Estimated by a model fitted to DFT

[ML-r²SCAN+rVV10] cubic TiRu(110)/rhombohedral RbLaS2(0001) junction (remark: this method failed a lab check: work of separation): work of separation = 0.35 J/m²
[ML-r²SCAN+rVV10] hexagonal Tb(10-10)/MAX-phase Ti2GaN(0001) junction: work of separation = 2.93 J/m²
[ML-r²SCAN+rVV10] P4132 Ta3Al2C(100) on P4/nmm LiOH(001) (remark: this method failed a lab check: work of separation): work of separation = 0.86 J/m²
[ML-r²SCAN+rVV10] Fd-3m ScNi2(100) on Pnma TiSi(210): work of separation = 3.44 J/m²
[ML-r²SCAN+rVV10] Pm-3m ScAl3(100) on Pm-3m UO3(100) (remark: this method failed a lab check: work of separation): work of separation = 2.85 J/m²
[ML-r²SCAN+rVV10] monoclinic Hf2Te(001)/orthorhombic TlF3(010) junction (remark: this method failed a lab check: work of separation): work of separation = 4.46 J/m²
[ML-r²SCAN+rVV10] monoclinic Pt3Si(11-1)/rhombohedral Zr3O(0001) junction: work of separation = 5.21 J/m²
[ML-r²SCAN+rVV10] P-6m2 NbN(10-10) on Cmcm Pd3S(001): work of separation = 1.86 J/m²
[ML-r²SCAN+rVV10] cubic ThN(100)/tetragonal Hf3Si2(111) junction: work of separation = 2.24 J/m²
[ML-r²SCAN+rVV10] tetragonal ZrSiS(001)/cubic ZnAl2O4(100) junction (remark: this method failed a lab check: work of separation): work of separation = 1.36 J/m²
[ML-r²SCAN+rVV10] P4/nmm TmOI(001) on R-3m Sr2NBr(10-14): work of separation = 0.4 J/m²
[ML-r²SCAN+rVV10] hexagonal NbSe2(0001)/hexagonal TaB2(10-11) junction: work of separation = 0.93 J/m²
[ML-r²SCAN+rVV10] tetragonal TiH2(101)/trigonal SiO2(10-10) junction (remark: this method failed a lab check: work of separation): work of separation = 2.26 J/m²
[ML-r²SCAN+rVV10] cubic MgAu(100)/tetragonal Hf3Ge2(100) junction: work of separation = 3.09 J/m²
[ML-r²SCAN+rVV10] orthorhombic CaAg(001)/rhombohedral LaCuO3(01-12) junction: work of separation = 4.21 J/m²
[ML-r²SCAN+rVV10] Pd(001) on top of MnP-type NiSi(011) (remark: this method has passed no lab check, and failed one on pairs that react): work of separation = 4.28 J/m²
[ML-r²SCAN+rVV10] Hf(0001) on top of matlockite-type LaOCl(001) (remark: this method failed a lab check: a work of adhesion's change between two substrates): work of separation = 0.8 J/m²
[ML-r²SCAN+rVV10] InSe(0001) (P6_3/mmc)/rhombohedral LaAlO3(0001) junction: work of separation = 0.28 J/m²
[ML-r²SCAN+rVV10] proustite Ag3AsS3(11-20)/orthorhombic SiSe2(010) junction: work of separation = 0.34 J/m²
[ML-r²SCAN+rVV10] monoclinic CuAl(10-1)/tetragonal AgLaOS(001) junction (remark: this method failed a lab check: work of separation): work of separation = 2.11 J/m²
[ML-r²SCAN+rVV10] CsCl-type LiTl(110)/rocksaline MgMoN2(0001) junction (remark: this method failed a lab check: work of separation): work of separation = 1.69 J/m²
[ML-r²SCAN+rVV10] Pm-3m VTc(100) on I4/m Nb4N5(001): work of separation = 5.42 J/m²
[ML-r²SCAN+rVV10] cubic TiRu(110)/orthorhombic SrH2(011) junction (remark: this method failed a lab check: work of separation): work of separation = 1.91 J/m²
[ML-r²SCAN+rVV10] rhombohedral PtTe(0001)/hexagonal SrP(10-10) junction (remark: this method failed a lab check: work of separation): work of separation = 0.93 J/m²
[ML-r²SCAN+rVV10] Pm-3m YB6(111) on Pm-3m SrTl(111): work of separation = 1.43 J/m²
[ML-r²SCAN+rVV10] P42/n Nb3Si(100) on Im-3m Nb(100): work of separation = 4.09 J/m²
[ML-r²SCAN+rVV10] cubic PdCu3(110)/hcp Lu(10-11) junction: work of separation = 4.01 J/m²
[ML-r²SCAN+rVV10] cubic Fe(111)/hexagonal Zr(0001) junction: work of separation = 4.5 J/m²
[ML-r²SCAN+rVV10] rock-salt ErAs(100)/orthorhombic GeSe(001) junction (remark: this method failed a lab check: work of separation): work of separation = 0.49 J/m²
[ML-r²SCAN+rVV10] tetragonal Cr5B3(112)/rhombohedral Sb2Te3(0001) junction (remark: this method failed a lab check: work of separation): work of separation = 2.75 J/m²
[ML-r²SCAN+rVV10] Fm-3m Au(110) on P-3m1 MgBr2(0001) (remark: this method failed a lab check: work of separation): work of separation = 0.37 J/m²
[ML-r²SCAN+rVV10] P6/mmm ThIr5(11-21) on P6/mmm YB2(10-11): work of separation = 4.25 J/m²